ML estimates for known or invented materials (not first-principles results).

ML MoTe<sub>2</sub> in contact with Ta<sub>2</sub>Se
functional: ML-r2SCAN+rVV10 with HSE06 band edges
remark: this method failed a lab check
electron Schottky barrier: 0.30 eV

ML SnSe in contact with Ta(111)
functional: ML-r2SCAN+rVV10 with HSE06 band edges
remark: this method failed a lab check
electron Schottky barrier: 0.79 eV

ML GaS in contact with Mo(100)
functional: ML-r2SCAN+rVV10 with HSE06 band edges
remark: this method failed a lab check
electron Schottky barrier: 1.46 eV

ML HfSe<sub>2</sub> in contact with TiSe<sub>2</sub>
functional: ML-r2SCAN+rVV10 with HSE06 band edges
remark: this method failed a lab check
electron Schottky barrier: 0.66 eV

monolayer BiOBr on Ir(111)
functional: ML-r2SCAN+rVV10 with HSE06 band edges
remark: this method failed a lab check
electron Schottky barrier: 0.02 eV

ML WSSe (S side down) in contact with Mg(0001)
functional: ML-r2SCAN+rVV10 with HSE06 band edges
remark: this method failed a lab check
electron Schottky barrier: 0.34 eV

ML SnS in contact with Cr(110)
functional: ML-r2SCAN+rVV10 with HSE06 band edges
remark: this method failed a lab check
electron Schottky barrier: 0.96 eV

ML WSe<sub>2</sub> in contact with Ag(110)
functional: ML-r2SCAN+rVV10 with HSE06 band edges
remark: this method failed a lab check
electron Schottky barrier: 0.49 eV

ML GaS in contact with Rh(110)
functional: ML-r2SCAN+rVV10 with HSE06 band edges
remark: this method failed a lab check
electron Schottky barrier: 0.97 eV

ML BiOCl in contact with Re(0001)
functional: ML-r2SCAN+rVV10 with HSE06 band edges
remark: this method failed a lab check
electron Schottky barrier: -0.35 eV

ML BiOCl in contact with IrO<sub>2</sub>(110)
functional: ML-r2SCAN+rVV10 with HSE06 band edges
remark: this method failed a lab check
electron Schottky barrier: 0.33 eV

ML MoSSe (Se side down) in contact with Sb(0001)
functional: ML-r2SCAN+rVV10 with HSE06 band edges
remark: this method failed a lab check
electron Schottky barrier: 0.51 eV